# A fitted model's guesses for known or invented materials (not calculations)

Within ML-r2SCAN meta-GGA, MgPb2O5 (Cmcm) (at 300 K) is found to have a κL (isotopically pure) of 5.0 W/(m·K). Within ML-r2SCAN+U, SnGeMoO6 (#163) (temp. 300 K) is found to have a κL (isotopically pure) of 13.7 W/(m·K). NaSm3SiS7 (#173) (temp. 300 K) was studied in ML-r2SCAN+rVV10, where its κL (isotopically pure) equals 2.48 W/(m·K). Ru3Al2Si3 (#118) (temperature: 300) was studied in ML-r2SCAN+rVV10, where its directionally averaged lattice thermal conductivity κl at room temperature for a monoisotopic composition (Peierls–Boltzmann equation, r2SCAN) equals 4.4 W/(m·K).